Every entry in this file is a machine-learned estimate of what the listed functional would return, not a calculated or measured result. Some random noise has been added.

The surrogate r2SCAN interface segregation energy (lowest-energy interface site minus semiconductor bulk site) for the Cl interstitial at the buried interface of MoNi4 (relaxed from COD 1523776)-covered Ge(001) (remark: an idealized interface) is about -2.6 eV.
Question: For the N_Ge substitutional defect at the TaPd3/Ge(111) interface (remark: an idealized interface), what is the energy of segregation (dopant at the optimal interface site minus dopant in the semiconductor) in surrogate r2SCAN? Answer: about -1.5 eV.
With surrogate r2SCAN, the segregation energy (best interface site versus semiconductor bulk, negative values favour pile-up) for the Cr_i defect at the interface between Nb and Si(110) (remark: an idealized interface) is -2.18 eV.
Method: surrogate r2SCAN; property: bulk-to-interface segregation energy; structure: the Hf_i defect at the buried interface of amorphous Zr0.9Y0.1O1.95-covered Si(001) (remark: an idealized interface; a learned potential made the glass); value: -1.86 eV.
The short answer is that the surrogate r2SCAN dopant segregation energy for Te occupying one Si site sitting between the Hf5Ge3 film and the Si(110) surface (remark: an idealized interface) is -2.3 eV.
Property: interface segregation energy; system: a single Sn atom replacing Si at the interface of Si(110) with an overlayer of Ni3Ge (Cu3Au type) (remark: an idealized interface); surrogate r2SCAN value: about -0.4 eV.
Question: For substitutional P in the interfacial region of TiAl2/Si(110) (remark: an idealized interface), what is the interface segregation energy (lowest-energy interface site minus semiconductor bulk site) in surrogate r2SCAN? Answer: -1.1 eV.
In the case of the Mn interstitial at the interface of Ge(001) with an overlayer of LaSi (remark: an idealized interface), the segregation energy (best interface site versus semiconductor bulk, negative values favour pile-up) from surrogate r2SCAN is about -2.0 eV.
For a system consisting of Al at a site normally held by Ge at the interface of ScAs on Ge(111) (remark: an idealized interface), the surrogate r2SCAN interface segregation energy (lowest-energy interface site minus semiconductor bulk site) is about -0.6 eV.
Applied to one Zr atom in an interstitial position sitting between the WN film and the Si(110) surface (remark: an idealized interface), surrogate r2SCAN gives the segregation energy (best interface site versus semiconductor bulk, negative values favour pile-up) as -3.2 eV.
For an extra Sc atom between lattice sites at the plane of contact between Ti2AlC (MAX phase) and Ge(001) (remark: an idealized interface), the surrogate r2SCAN segregation energy (best interface site versus semiconductor bulk, negative values favour pile-up) is -1.3 eV.
At the surrogate r2SCAN level, the energy of segregation (dopant at the optimal interface site minus dopant in the semiconductor) for the Al_i defect at the plane of contact between Ga (α-gallium) and Ge(001) (remark: an idealized interface) is -2.8 eV.
